Learned estimates of DFT results for known or invented materials

Formula; Symmetry; Method; Estimated band gap Eg [eV]
Sn2SeS; P21/m; ML-G0W0 with spin-orbit coupling; 1.2
orthorhombic LiTiO5P; -; ML-DD-r²SCANH with spin-orbit coupling; 6.6
YbBrCl2; P-3; ML-hybrid DFT (HSE06); 2.8
Sn3Se2S; C2221; ML-GW (G0W0 from HSE06); 1.2
Ag3InAl2Se6 (silver indium aluminum selenide); I-4; ML-hybrid DFT (HSE06); 1.8
Ag2NiCuGa2RbTe8; C2/c; ML-hybrid DFT (HSE06); 0.6
AlGeBO5; Pnnm; ML-hybrid DFT (HSE06); 5.8
Al7Lu24BO48; P1; ML-hybrid DFT (HSE06); 5.3
Ca2MgC3O9; P212121; ML-hybrid DFT (HSE06); 7.2
NH4BPO4F; P213; ML-hybrid DFT (HSE06); 7.9
Mg2P3H; I41md; ML-hybrid DFT (HSE06); 2.0
SnAg2SiTe4; P21/c; ML-hybrid DFT (HSE06); 1.4